formula; space group; method; surface energy per unit area [J/m²]
In₂BiS₂O₂F(1 0 1) slab; I4mm, tetragonal; ML-r²SCAN+rVV10; 0.73